* amorphous Si9As14Se77: ML-r2SCAN+D3 (remark: a learned potential made the glass) predicted gap without tail states 1.75 eV